Crystal, Space group, Theory, ΔE(VB1–VB2) [eV]
HgSc4O7, Pmn21, ML-r2SCAN meta-GGA, 0.004
Mg6BaSe3S4, "R-3m, #166", ML-r2SCAN+rVV10, 0.007
Ag14Sn2Se9, P1, ML-r2SCAN+rVV10, 0.096
Zn7MgCs8Br24, "C2/m, #12", ML-r2SCAN+rVV10, 0.003
Li3Rb2NaP2, "R-3m, #166", ML-r2SCAN+rVV10, 0.003
Nb-1212 (NbCu2GdSr2O8), "I4/mcm, #140", ML-r2SCAN meta-GGA, 0.004
Y2NiGe4O12, "Cmme, #67", ML-r2SCAN meta-GGA, 0.030
Gd3Si2O8Cl, "C2/c, #15", ML-r2SCAN meta-GGA, 0.002
Ca5As2OSe, "Cmc2_1, #36", ML-r2SCAN meta-GGA, 0.038
BaMg2SiTe4, I222, ML-r2SCAN+rVV10, 0.955
RhLiCs2H6, "P-3m1, #164", ML-r2SCAN meta-GGA, 0.000
SrHBr2, C2/m, ML-r2SCAN+rVV10, 0.084
Nb2SrK2O7, "I4/mmm, #139", ML-r2SCAN meta-GGA, 0.001
C10H4O2Cr2, "P2_1/c, #14", ML-r2SCAN+rVV10, 0.000
PaAc2TlS6, "R3, #146", ML-r2SCAN+rVV10, 0.700
CdRb4Si2O7, "P-1, #2", ML-r2SCAN meta-GGA, 0.017
CaSrPoO, "P2_1, #4", ML-r2SCAN+rVV10, 0.038
C8H9BrO2, Pnma, ML-r2SCAN+rVV10, 0.000
CaBF5, "C2/c, #15", ML-r2SCAN meta-GGA, 0.032
K2BrClF8, "Immm, #71", ML-r2SCAN meta-GGA, 0.415
HfY3K3S8, "R-3m, #166", ML-r2SCAN+rVV10, 0.001
Zn2Mg2TeSe3, "C2, #5", ML-r2SCAN+rVV10, 0.028
VHfAlO6, "P4_2nm, #102", ML-r2SCAN meta-GGA, 0.287
C11H15PS, P-1, ML-r2SCAN+rVV10, 0.068